These calculated values have been blurred a little, so none is exact

A pair made of In at the Hf position and In at the Hf position in monoclinic HfO2 [P21/c] was studied in approximate HSE06, where its complex binding energy for In_Hf⁰ + In_Hf⁰ ⇌ (In_Hf–In_Hf)⁰ (positive = bound) equals 1.26 eV.
Within approximate HSE06, a pair made of a substitutional Se impurity and an interstitial O atom in diamond cubic Si is found to have a complex binding energy for Se_Si²⁺ + O_i⁰ ⇌ (Se_Si–O_i)²⁺ (positive = bound) of 0.49 eV.